{"compound": "Os-doped Mo at 600 K", "method": "ML-r²SCAN", "intergranular segregation free energy [eV]": -0.90}
{"compound": "Co", "space_group": "Im-3m", "system": "(110) surface", "method": "an ML model of the study of adsorption in HSE06+D4 (starting from r2SCAN+rVV10's structures)", "E_ads(H) from HSE06+D4 [eV]": -0.65}
{"compound": "Hg3BeS4", "space_group": "P63mc", "system": "neutral S vacancy, S-rich", "method": "ML-r2SCAN+rVV10", "E_f [eV]": 1.29}
{"compound": "hexagonal LiMg2OsH7(11-23) surface", "space_group": "#194", "method": "ML-r²SCAN", "surface energy σ [J m⁻²]": 0.65}
{"compound": "monolayer SnS2 on In(001)", "method": "ML-r2SCAN+rVV10", "unrelaxed work of separation W_sep [J m⁻²]": 0.86}
{"compound": "monoclinic GeOSe", "space_group": "#14", "method": "ML-DD-r2SCANH with spin-orbit coupling", "estimated energy gap [eV]": 3.72}
{"compound": "rhombohedral Y2TeS2", "space_group": "#160", "system": "Te on the Y site", "method": "ML-r2SCAN+rVV10 with HSE06 band edges", "remark": "further charges may be stable", "(+/0) thermodynamic transition level above the valence band edge [eV]": 0.88}
{"compound": "monoclinic SnMo5O8(101) surface", "space_group": "#14", "method": "ML-r²SCAN", "ionization energy [eV]": 4.50}
{"compound": "ThNi3Be2", "space_group": "P6/mmm", "system": "neutral Ni vacancy, Ni-rich", "method": "ML-PBEsol", "E_f [eV]": 2.03}
{"compound": "Y6Fe16Ir2Rh3", "space_group": "I4/mcm", "system": "(111) surface", "method": "ML-r²SCAN", "surface energy σ [J m⁻²]": 1.93}
{"compound": "triclinic HZO(101) [baddeleyite (-101)] with a cubic scandium antimonide (100) overlayer", "method": "ML-r2SCAN+rVV10 with HSE06 band edges", "remark": "this method failed a lab check", "electron barrier height [eV]": 1.20}
{"compound": "trigonal Ta3Al3Bi2O15", "space_group": "#156", "system": "Bi-site Te", "method": "ML-HSE06", "remark": "further charges may be stable", "(+/0) thermodynamic transition level above the valence band edge [eV]": 3.40}